Machine-learning estimates, not calculations

estimated r²SCAN+rVV10 gives Ag3Sn(001) (Pmmn) on top of CaAg(111) (Cmcm) a work of separation of 1.65 J/m².
estimated r²SCAN+rVV10 gives Pb(001) on LiYF4(112) (scheelite structure) (remark: this method failed a lab check: a work of adhesion's change between two substrates) a work of separation of 0.25 J/m².